Rough figures, taken from calculations and perturbed at random

We ran approximate HSE on a nearest-neighbor O_i–Ti_Hf pair in monoclinic HfO2 and found that its E_bind for Ti_Hf^{-1} + O_i^{-2} → (Ti_Hf–O_i)^{-3} (isolated defects minus complex) is 0.27 eV.

When a nearest-neighbor Be_i–Fe_Ga pair in wurtzite GaN is calculated with approximate HSE, the E_bind for Fermi energy at the conduction band edge (isolated defects minus complex) is 1.76 eV.